Crystal, Functional, Interface energy per unit area [J/m^2]
RuB2 on AlGaN2 (000-1), ML-r2SCAN, 1.89